This document contains no calculations or measurements, only machine-learned estimates of what each named method would give. Some random noise has been added.

Turning to the complex formed by a B interstitial and a Ni interstitial (Bᵢ–Niᵢ) in C (Fd-3m), the ML-estimated HSE06 E_bind (neutral pair from neutral constituents, positive = bound) amounts to 3.7 eV.
The binding energy Eb (energy released on pairing) for neutral pair from neutral constituents that ML-estimated HSE06 assigns to Cd_W-O_i in tungstenite (WS2) (P63/mmc, hexagonal) is about 0.8 eV.
With ML-estimated HSE06, the pairing energy (isolated neutral defects minus neutral pair, positive if bound) for one B atom adsorbed on the sheet and a single C atom replacing S on neighbouring sites in monolayer WS₂ is 3.8 eV.
ML-estimated HSE06 puts the binding energy (positive if they attract) (between neutral defects) for P on N's site next to Sb on N's site in wurtzite AlN (P63mc) at 0.96 eV.
In the case of a vacancy of Se next to Br on Se's site in 2H-WSe2 (P63/mmc), the binding energy Eb (neutral pair from neutral constituents, positive if bound) from ML-estimated HSE06 is about 0.75 eV.
This section concerns Al-site C neighboring H at an interstitial site in AlAs (aluminum arsenide), whose complex binding energy (neutral pair from neutral constituents, positive if bound) in ML-estimated HSE06 is 2.3 eV.
The table lists the ML-estimated HSE06 binding energy E_b for neutral pair from neutral constituents (positive if bound) for a vacancy of As next to interstitial Li in cubic BAs (F-43m) as 2.23 eV.
For reference, the ML-estimated HSE06 binding energy (energy cost of separating the pair) for neutral defects for N on P's site next to interstitial Hf in zinc-blende GaP (F-43m) is 0.88 eV.
ML-estimated HSE06 puts the binding energy (positive if they attract) (between neutral defects) for interstitial C next to interstitial N in zinc-blende GaSb (F-43m) at 2.8 eV.
The table lists the ML-estimated HSE06 binding energy (positive if they attract) (between neutral defects) for the Y-C pair (Y_Ge–C_O) in tetragonal germanium oxide as 0.91 eV.
ML-estimated HSE06 | a P substitutional on B next to a Mg substitutional on B in h-boron nitride | E_bind (neutral defects, positive = bound) | about 4.6 eV
The pair binding strength (energy by which the neutral pair lies below its separate neutral constituents) for monolayer MoS₂ containing a single Si atom replacing Mo and Br substituting for S as nearest neighbours, according to ML-estimated HSE06, is 2.9 eV.
The entry for a complex of substitutional Ni on the Si site and Ni in an interstitial position in sinoite (Si<sub>2</sub>N<sub>2</sub>O) records the ML-estimated HSE06 binding energy of the complex (isolated defects minus complex) for neutral defects as 5.63 eV.
The ML-estimated HSE06 functional places the pairing energy for neutral defects (positive if bound) for the (P_Al–Pt_i) defect complex in rhombohedral AlLaO3 (R-3c) at 1.8 eV.
With the ML-estimated HSE06 functional, the binding energy (positive if they attract) (between neutral defects) for Ba on Ga's site next to Ni on Ga's site in zinc-blende GaAs (F-43m) works out to 1.2 eV.
Evaluating the association energy (isolated defects minus complex) for neutral defects for Hf on Ga's site next to Hf on Ga's site in zinc-blende GaP (F-43m) with ML-estimated HSE06 gives 0.7 eV.
The ML-estimated HSE06 binding energy of the complex for neutral pair from neutral constituents (energy cost of separating the pair) for the Cu_i–H_S pair in 2H-MoS2 is 1.0 eV.
In ML-estimated HSE06, the complex binding energy (neutral defects, isolated defects minus complex) associated with Cl on O's site next to F on O's site in Si2N2O (Cmc21) is 0.36 eV.
